hexagonal Ta2HfO7(10-10) [P6_3/m] by ML-r2SCAN+rVV10 -> VBM depth below vacuum 8.23 eV
tetragonal OsCa2O4(110) [P4_122] by ML-r2SCAN meta-GGA -> VBM depth below vacuum 3.23 eV
rhombohedral ThCeO4(0001) [R-3m] by ML-r2SCAN meta-GGA -> VBM depth below vacuum 6.33 eV
Ta2FeRuO6 [C2/m], (010) surface by ML-r2SCAN meta-GGA -> VBM depth below vacuum 4.37 eV
rhombohedral WNd6O12(0001) [R-3] by ML-r2SCAN meta-GGA (remark: 4f levels left out) -> VBM depth below vacuum 5.81 eV
Y2AlCrO6 [P21/c], (10-1) surface by ML-r2SCAN+U -> VBM depth below vacuum 5.38 eV
monoclinic Be2Ga7Sb7PtO31(10-1) [C2/c] by ML-r2SCAN meta-GGA -> VBM depth below vacuum 6.17 eV
monoclinic GeAs2O5(001) [P2_1] by ML-r2SCAN meta-GGA -> VBM depth below vacuum 6.39 eV
triclinic Zn3Ge2Nb2O12(001) [P-1] by ML-r2SCAN+U -> VBM depth below vacuum 7.34 eV
tetragonal CuCsC2(100) [P4_2/mmc] by ML-r2SCAN meta-GGA -> VBM depth below vacuum 3.58 eV
tetragonal MnCa4Se5(121) [I-4] by ML-r2SCAN+rVV10 -> VBM depth below vacuum 4.94 eV
trigonal TaAlBa2O6(01-14) [P-3m1] by ML-r2SCAN+rVV10 -> VBM depth below vacuum 5.55 eV